Surrogate-model predictions for real and hypothetical materials (not first-principles results)

ML-DFT (r2SCAN) gives tetragonal La2MgCoAl (No. 123) a reflectivity (550 nm) of 55 %.
ML-DFT (r2SCAN) gives hexagonal ThPtAl (No. 189) a reflectivity (550 nm) of 56 %.